Estimated by a model fitted to DFT

surrogate r2SCAN+rVV10 gives rhombohedral Ni3S2(10-11) deposited on cubic Laves phase PrPt2(110) a work per unit area to separate the interface into two free surfaces of 2.1 J m⁻². surrogate r2SCAN+rVV10 gives fcc Al(111) deposited on tetragonal CuAl2(211) a work per unit area to separate the interface into two free surfaces of 2.2 J m⁻². surrogate r2SCAN+rVV10 gives trigonal MgAl2C2(10-11) deposited on trigonal La2O2S(01-11) a work per unit area to separate the interface into two free surfaces of 1.1 J m⁻². surrogate r2SCAN+rVV10 predicts that P63/mmc Pt2Si3(0001) on P63/mmc Ho(0001) has a work per unit area to separate the interface into two free surfaces of 3.6 J m⁻². surrogate r2SCAN+rVV10 gives tetragonal Ti5Si4(100) deposited on rhombohedral Ba2NF(01-12) (remark: this method failed a lab check: work of separation) a work per unit area to separate the interface into two free surfaces of 1.5 J m⁻². surrogate r2SCAN+rVV10 gives P6/mmm SrAg5(0001) on P63/mmc WS2(0001) (remark: this method failed a lab check: work of separation) a work per unit area to separate the interface into two free surfaces of 0.9 J m⁻². surrogate r2SCAN+rVV10 gives hexagonal Ti(10-10) deposited on tetragonal CuAl2(110) a work per unit area to separate the interface into two free surfaces of 3.9 J m⁻². surrogate r2SCAN+rVV10 gives rhombohedral Ni3Se2(10-11) deposited on tetragonal Ba3TiS5(001) (remark: this method failed a lab check: work of separation) a work per unit area to separate the interface into two free surfaces of 0.9 J m⁻².